## Sr7SiN6 in Pbcn, (100) surface plane, from the bulk band edges
ML-DFT-HSE06 results
ionisation energy: 2.14 eV

## Li2MnGeO4 in Pmn21, (110) surface, from the bulk band edges
ML-DFT-HSE06 results
ionisation energy: 5.62 eV

## CaCoBiO6 in Cmc21, (311) surface plane, from the bulk band edges
ML-r²SCAN+U results
ionisation energy: 6.63 eV

## Y2Er4TeSe2O6 in Cmcm, (021) surface plane, from the bulk band edges
ML-r²SCAN+rVV10 results
remark: 4f levels left out
ionisation energy: 4.56 eV

## Ga4GeSb2Se in I-42m, (001) surface plane, from the bulk band edges
ML-r²SCAN+rVV10 results
ionisation energy: 4.62 eV

## ordered Al0.75Ga0.25Sb in I-42m, (001) surface plane, from the bulk band edges
ML-r²SCAN+rVV10 results
ionisation energy: 4.91 eV

## CaCrF5 in P212121, (110) surface plane, from the bulk band edges
ML-r²SCAN+U results
ionisation energy: 7.77 eV

## Mg7Ti3Cu7WO36 in Cc, (001) surface, from the bulk band edges
ML-DFT-HSE06 results
ionisation energy: 7.66 eV

## LiFePO4 in Cmcm, (101) surface plane, from the bulk band edges
ML-DFT-HSE06 results
ionisation energy: 5.62 eV

## Cs2SO4 in Pnma, (101) surface, from the bulk band edges
ML-DFT-r2SCAN results
ionisation energy: 5.76 eV

## B7Te6Cl9 in P2/c, (010) surface, from the bulk band edges
ML-DFT-HSE06 results
ionisation energy: 6.19 eV

## TlMnPaO5 in P-1, (22-1) surface plane, from the bulk band edges
ML-r²SCAN+U results
ionisation energy: 5.39 eV

## InZr3F15 in R-3c, (11-26) surface plane, from the bulk band edges
ML-DFT-HSE06 results
ionisation energy: 11.89 eV

## Mg3Be4As4Se in R-3m, (01-15) surface plane, from the bulk band edges
ML-r²SCAN+rVV10 results
ionisation energy: 4.48 eV

## NaSbF6 in R-3, (0001) surface plane, from the bulk band edges
ML-DFT-r2SCAN results
ionisation energy: 10.74 eV

## Ba3Al2As4 in C2/c, (101) surface, from the bulk band edges
ML-DFT-HSE06 results
ionisation energy: 3.69 eV